Estimates, from a fitted model

For each compound: ML-estimated band-gap energy [eV]; ML-estimated coefficient of thermal conductivity [W/(m K)]
Ga1.96Al0.04Ru 0.36 6.4
SbInSe0.06 0.28 5.8
Rb3Zr1.67Ge0.33P5S18 2.6 0.97
Br6Cs2KSb 2.5 0.319
Ga0.24In0.76As 0.55 8.8
MnIn2HgSe5 1.3 0.94
TlHg3As2F0.25Cl2.75 1.9 0.454
InAgSeO 1.2 1.10
SbCa3Al4F12 4.2 2.33
BrSmS (P4/nmm, tetragonal) 3.1 1.23
EuSbS4 1.6 1.54
Cu6Ta0.43Nb3.57S25 1.6 2.25
Zn2In2Se2S3 2.4 2.24
Cd0.8In2.1Ag0.1Se0.6Te3.4 1.1 0.99
Pb4SBr6 2.8 0.378
Li2Sc2Al2Si2S11 3.1 1.76